Neural-network predictions for possibly hypothetical materials (not simulated directly).

the GaSb$_{0.8125}$As$_{0.1875}$/AlP$_{0.125}$As$_{0.875}$ interface, strained to Ge (110) was studied in ML-HSE06 + spin-orbit coupling (remark: this method failed a lab check), where its CBO (AlAs$_{0.875}$P$_{0.125}$ − GaAs$_{0.1875}$Sb$_{0.8125}$) equals 0.07 eV.
the Zr impurity in Mo at T = 450 K was studied in ML-r²SCAN, where its free energy of grain boundary segregation equals -0.66 eV.
Within ML-r2SCANh, WYN$_{3}$ [R3c, No. 161] is found to have a static dielectric constant ε$_{0}$ of 58.1.
Fm-3m ScAs(100) on Fm-3m GeTe(100) was studied in ML-r2SCAN+rVV10 with HSE06 band edges (remark: this method failed a lab check), where its n-type barrier height equals 0.41 eV.
Within ML-r²SCAN, SrKI$_{2}$F [P4/nmm, No. 129] is found to have a static dielectric constant ε$_{0}$ of 7.2.
Cu$_{3}$Au(111)/bismuth oxide (010) (bismite structure) was studied in ML-r2SCAN+rVV10 (remark: this method failed a lab check), where its work of separation equals 0.69 J/m2.
Within an ML model of the study of adsorption in HSE06 (starting from r2SCAN's structures), the (1 1 0) surface of V$_{5}$Te$_{4}$S$_{4}$ [C2/m, No. 12] is found to have a HSE06-calculated hydrogen adsorption energy ΔE_H of 0.05 eV.
Within ML-r²SCAN, the (0 0 1) surface of Zr$_{3}$Y$_{3}$As$_{2}$N$_{4}$ [I4/mmm, No. 139] is found to have an E$_{ad}$ of H using r²SCAN of 0.41 eV.
Within ML-r²SCAN, the (110) surface of Nb2MnRu [Fm-3m] is found to have an E$_{ad}$ of H using r²SCAN of -0.97 eV.
cadmium selenide (000$\bar{1}$) contacted by copper monotelluride was studied in ML-r²SCAN, where its interfacial energy per unit area (γ$_{int}$) equals 0.31 J/m2.
bismuth telluride monolayer on an iridium(110) electrode was studied in ML-r2SCAN+rVV10, where its work per unit area to rigidly separate the interface equals 3.15 J/m2.
SnCaP$_{2}$O$_{8}$ [P$\bar{3}$m1, No. 164] was studied in ML-r²SCAN, where its predicted energy gap equals 3.90 eV.